## Ni3Sn4 on Si(110), with segregated Ge
ML-r2SCAN with HSE06 band edges results
remark: this method failed a lab check
n-type Schottky barrier height: 0.56 eV